Neural-network predictions for possibly hypothetical materials (not calculations).

When Li6Cu3Tl5GaO15 (space group C2/c) is calculated with ML-hybrid DFT (HSE06), the estimated band gap E_g is 1.83 eV. We ran ML-r2SCAN+rVV10 on AtCl2 (space group P-1) and found that its bulk modulus K is 11.6 GPa. When Na3InAs2 (space group P21/c) is calculated with ML-r2SCANh, the low-frequency dielectric constant is 15.9. We ran ML-DFT (r2SCAN) on a-ZrO2 covered by FeHf (remark: a learned potential made the glass) and found that its work per unit area to separate the interface without relaxation is 3.90 J/m².